Machine-learning estimates, not calculations

[ML-r2SCAN+rVV10] V3B2(201) grown on K2Te(110) (remark: this method failed a lab check: work of separation): work of separation = 1 J/m²
[ML-r2SCAN+rVV10] Pm-3m CoGa(110) on Fm-3m Ir(100): work of separation = 4.8 J/m²
[ML-r2SCAN+rVV10] P-6m2 MoP(0001) on Fddd Sc2Te3(001) (remark: this method failed a lab check: work of separation): work of separation = 1.9 J/m²
[ML-r2SCAN+rVV10] Ni2Si(100) grown on Tc(0001): work of separation = 4.4 J/m²
[ML-r2SCAN+rVV10] I-42d MgGeP2(100) on Fm-3m SrF2(110): work of separation = 0.2 J/m²
[ML-r2SCAN+rVV10] CaAg(001) grown on ZnSnAs2(110) (remark: this method failed a lab check: work of separation): work of separation = 1.6 J/m²
[ML-r2SCAN+rVV10] Pt3Ge(211) grown on VTc(110): work of separation = 4.6 J/m²
[ML-r2SCAN+rVV10] P6/mmm YSi2(10-10) on Im-3m Na(100): work of separation = 1 J/m²
[ML-r2SCAN+rVV10] Mo(100) grown on MoSi2(101): work of separation = 4.5 J/m²
[ML-r2SCAN+rVV10] P4132 Nb3Al2C(100) on Pm-3n Nb3Ge(100): work of separation = 4.6 J/m²
[ML-r2SCAN+rVV10] Pt6Si5(001) grown on CaIn2P2(0001) (remark: this method failed a lab check: work of separation): work of separation = 2.4 J/m²
[ML-r2SCAN+rVV10] P41212 Ti5Si4(001) on R-3c Ni3C(10-14): work of separation = 4.8 J/m²
[ML-r2SCAN+rVV10] AlInAs2(100) [zincblende (110)] grown on BaSnO3(110): work of separation = 1.9 J/m²
[ML-r2SCAN+rVV10] HfS3(001) grown on MgPdF6(11-20): work of separation = 0.3 J/m²
[ML-r2SCAN+rVV10] LaCd(100) grown on Ge(110) (remark: this method failed a lab check: work of separation): work of separation = 2.7 J/m²
[ML-r2SCAN+rVV10] Ag(111) grown on Ca4Bi2O(001) (remark: this method failed a lab check: work of separation): work of separation = 1 J/m²
[ML-r2SCAN+rVV10] Pnma La2TiO5(001) on F-43m LiZnP(110): work of separation = 1.4 J/m²
[ML-r2SCAN+rVV10] NiSi3P4(100) grown on KI(100): work of separation = 0.3 J/m²
[ML-r2SCAN+rVV10] HfW2(111) grown on FeBO3(0001) (remark: this method failed a lab check: work of separation): work of separation = 3 J/m²
[ML-r2SCAN+rVV10] Ca(110) grown on PrPt2(110): work of separation = 2.5 J/m²
[ML-r2SCAN+rVV10] Nb2GaC(0001) grown on TlErS2(0001) (remark: this method failed a lab check: work of separation): work of separation = 1.3 J/m²
[ML-r2SCAN+rVV10] ScAl3(100) grown on ZrC(100): work of separation = 2.4 J/m²
[ML-r2SCAN+rVV10] P4/nmm SrHCl(001) on R-3m NaRhO2(10-14): work of separation = 0.3 J/m²
[ML-r2SCAN+rVV10] ErMg(100) grown on tetragonal YSi2(001): work of separation = 3 J/m²
[ML-r2SCAN+rVV10] BaPd(010) grown on Sr2Nb5O9(001): work of separation = 0.9 J/m²
[ML-r2SCAN+rVV10] Cmcm ZrSi(010) on Pm-3m BaSnO3(100) (remark: this method failed a lab check: work of separation): work of separation = 1.8 J/m²
[ML-r2SCAN+rVV10] fcc Co(110) grown on HfTe2(0001): work of separation = 1.3 J/m²
[ML-r2SCAN+rVV10] LaMg(110) grown on TaSe3(001): work of separation = 2 J/m²
[ML-r2SCAN+rVV10] Cmcm ZrSi2(010) on Fm-3m ZrO2(110) (remark: this method failed a lab check: work of separation): work of separation = 2 J/m²
[ML-r2SCAN+rVV10] I41/amd WB(112) on Pm-3m MgPd(110): work of separation = 2.8 J/m²
[ML-r2SCAN+rVV10] InGaO3(0001) grown on Ca3AsN(110): work of separation = 1.8 J/m²
[ML-r2SCAN+rVV10] I4/mcm Ta2Ni(110) on Fm-3m HfC(100): work of separation = 3.6 J/m²